# ML estimates (not simulated directly)

[ML-r2SCAN] ScHf3C2S2 in P3m1, neutral carbon vacancy defect, C-rich conditions: ΔEf = 3.24 eV